# Output of a DFT surrogate for real and hypothetical materials

According to ML-PBEsol, PTi₃ (Pnma) has a formation energy per atom of -0.88 eV per atom.
According to ML-r2SCAN+rVV10 with HSE06 band edges, v_O in C₃H₅CdNO₂S (P2₁2₁2₁) (at the chemical potential limit most favorable to the defect) (remark: further charges may be stable) has a defect formation energy at mid-gap of 1.46 eV.
At the ML-r2SCAN level, a (011)-oriented FeNaO₄Ti surface (Pmc2₁) shows a surface formation energy of 0.98 J/m2.
According to ML-r2SCAN, N₃SiTa (Pmn2₁) has a r2SCAN-calculated ε_inf of 7.17.
At the ML-r2SCAN level, Ta₃Sn on a c-BN(001) substrate shows an interfacial energy of 3.53 J/m2.
According to ML-r2SCAN, F₇PbRh (Imma) has a hole mass of 4.7 m0.
According to ML-r2SCAN+rVV10, a (011)-oriented Ca₂CdI₂O₂ surface (P2₁/c) has an E_vac − E_VBM of 5.77 eV.
At the ML-r2SCAN on a learned potential's paths level, migration of the Ga interstitial in Ga (P6₃/mmc) (path: the easiest) shows an E_mig of 0.01 eV.